These calculated values have been blurred a little, so none is exact.

Going by approximate r²SCAN, the ΔE relative to the closest pair (lowest found, q = -1, d = 3.15 Å) for the vacancy–F complex (V_Be–F_O) in wurtzite beryllia should be 0.96 eV.
Going by approximate r²SCAN, the interfacial segregation energy (Si bulk reference) for interstitial H at the Si0.5Ge0.5/Si(111) interface (areal density 0.65 × 10¹⁴ cm⁻²) (remark: the alloy is an ordered stand-in) should be about 0.02 eV.
The approximate PBE0 number for the transition level ε(0/-) measured from the VBM of Ca substituting for Sn (Ca_Sn) in rutile stannic oxide is 1.1 eV.
If approximate r²SCAN is used for the Cu interstitial at the interface between the Si layer and the underlying Si0.75Ge0.25(001) (areal density 1.66 × 10¹⁴ cm⁻²) (remark: the alloy is an ordered stand-in), the resulting E(interstitial in Si0.75Ge0.25 bulk) − E(main interface site) is 0.10 eV.
